These calculated values have been blurred a little, so none is exact

F on the C site paired with Ge at a Si site in 4H-SiC was studied in approximate HSE06, where its 0/-1 level below the conduction band minimum equals 0.5 eV.

The first-neighbour pair formed by the C-on-O substitution and N occupying one O site in Hf0.5Zr0.5O2 in hafnia's polar orthorhombic form, with Hf and Zr in alternate (001) planes was studied in approximate HSE06 (remark: a level of C_O–N_O may be missing), where its distance of the -1/-3 level below the conduction band equals 2.24 eV.

Mg on the Sc sublattice next to substitutional Zr on the Sc site in C-type Sc2O3 was studied in approximate HSE06, where its charge transition level (+1/0) below the conduction band minimum equals 4.56 eV.

The Zn_Al-Zn_Al complex in α-Al2O3 (R-3c) was studied in approximate HSE06, where its ε(+1/0) measured down from the conduction band edge equals 7.76 eV.

Within approximate HSE06, the Cl_O-V_O complex in monoclinic ZrO2 (remark: Cl_O–v_O(+5) may not be converged) is found to have a E_C − ε(+5/+3) of 5.15 eV.

Within approximate HSE06, substitutional Ca on the Al site and the O_N substitutional defect on neighbouring sites in wurtzite AlN is found to have a transition level below conduction band (+1/0) of 4.67 eV.

Within approximate HSE06, Ca replacing an In atom in bixbyite In2O3 (Ia-3) is found to have a transition level below conduction band (0/-1) of 1.74 eV.

Interstitial H next to interstitial H in rhombohedral perovskite LaAlO3 was studied in approximate HSE06 (remark: at or just beyond a band edge in HSE06), where its CBM-referenced depth of ε(0/-2) equals 0.6 eV.

Within approximate HSE06, a complex of N on the O sublattice and S occupying one O site at nearest-neighbour separation in monoclinic HfO2 (remark: N_O–S_O(+5) may not be converged; the host may rearrange around N_O–S_O(+3); a level of N_O–S_O may be missing) is found to have a E_C − ε(+5/+3) of 3.83 eV.

Within approximate HSE06, C on Si's site next to O on N's site in β-Si3N4 (P63/m) (remark: some electrons of C_Si–O_N(-3) may be the host's own; C_Si–O_N(-7) can rearrange into a lower defect; the host may rearrange around C_Si–O_N(-7); C_Si–O_N(-7) may not be converged; some electrons of C_Si–O_N(-7) may be the host's own) is found to have an energy of the -3/-7 transition below the conduction band bottom of 0.3 eV.

Mg on Ga's site next to a vacancy of Ga in zinc-blende GaP (F-43m) was studied in approximate HSE06 (remark: Mg_Ga–v_Ga can rearrange into a lower defect), where its distance of the -3/-4 level below the conduction band equals 0.46 eV.

Interstitial O in alpha-quartz SiO2 (P3221) was studied in approximate HSE06, where its depth of the 0/-1 level below the CBM equals 3.18 eV.

Within approximate HSE06, Mg on the Ti sublattice directly beside N at a site normally held by O in anatase TiO2 is found to have a ε(+2/0) measured down from the conduction band edge of 1.07 eV.